- Pd(111)/1L MoSe2: ML-r2SCAN+rVV10 unrelaxed W_sep 1.32 J/m^2
- Ag(110)/1L α-In2Se3 (tetrahedral In down): ML-r2SCAN+rVV10 unrelaxed W_sep 0.60 J/m^2
- In(001)/1L PdSe2: ML-r2SCAN+rVV10 unrelaxed W_sep 0.68 J/m^2
- Rh(100)/1L phosphorene: ML-r2SCAN+rVV10 unrelaxed W_sep 4.76 J/m^2
- monolayer HfS2 on Ta(110): ML-r2SCAN+rVV10 unrelaxed W_sep 2.54 J/m^2
- As(0001)/1L GaTe: ML-r2SCAN+rVV10 unrelaxed W_sep 0.21 J/m^2
- NbSe2/1L SnS: ML-r2SCAN+rVV10 unrelaxed W_sep 0.40 J/m^2
- monolayer ZrSe2 on Ir(100): ML-r2SCAN+rVV10 unrelaxed W_sep 1.80 J/m^2